Surrogate-model predictions

C2/m Nb6C5(11-1) on P63mc ZnO(10-10); ML-estimated r2SCAN+rVV10 (remark: this method failed a lab check: work of separation); work of separation 2.9 J m⁻²
ScGe(010)/LiAlGe(110) stack; ML-estimated r2SCAN+rVV10 (remark: this method failed a lab check: work of separation); work of separation 1.53 J m⁻²
Ti(10-11)/MgB2(0001) stack; ML-estimated r2SCAN+rVV10; work of separation 7.99 J m⁻²
Nb(110)/InGaAs2(100) [zincblende (110)] stack; ML-estimated r2SCAN+rVV10 (remark: this method failed a lab check: work of separation); work of separation 2.59 J m⁻²
In(101) on ScN(001) (rock salt structure); ML-estimated r2SCAN+rVV10 (remark: this method failed its lab check); work of separation 0.86 J m⁻²
Pm-3m LaMg(111) on F-43m GaP(110); ML-estimated r2SCAN+rVV10 (remark: this method failed a lab check: work of separation); work of separation 1.92 J m⁻²
Ti3InN(100)/CoB(110) stack; ML-estimated r2SCAN+rVV10; work of separation 4.47 J m⁻²
P6222 TaGe2(0001) on Pnma SnS(100); ML-estimated r2SCAN+rVV10 (remark: this method failed a lab check: work of separation); work of separation 1.07 J m⁻²
NiTiO3(0001)/t-ZrO2(001) stack; ML-estimated r2SCAN+rVV10; work of separation 1.21 J m⁻²
FeRh(100)/ZnAl2O4(100) stack; ML-estimated r2SCAN+rVV10 (remark: this method failed a lab check: work of separation); work of separation 3.07 J m⁻²
SrHg(100)/NiAl(110) stack; ML-estimated r2SCAN+rVV10; work of separation 1.9 J m⁻²
PdGe(011)/Ta4AlC3(0001) stack; ML-estimated r2SCAN+rVV10; work of separation 3.29 J m⁻²